Learned estimates of DFT results for known or invented materials:

Crystal  Theory  Remark  Predicted Tauc bandgap Eg [eV]
amorphous La61Nb23Ti16 oxide  ML-r²SCAN with HSE06's shift  a learned potential made the glass; this method failed a lab check  4.6
a-Hf0.61Lu0.39O1.119N0.457  ML-r²SCAN with HSE06's shift  a learned potential made the glass; this method failed a lab check  3.7
a-(P2O5)0.55(La2O3)0.27(Ta2O5)0.18  ML-r²SCAN with HSE06's shift  a learned potential made the glass; this method failed a lab check  5.6
a-Si–Y–O (20.1 at.% Si, 15.8 at.% Y and 64 at.% O)  ML-r²SCAN with HSE06's shift  a learned potential made the glass; this method failed a lab check  6.4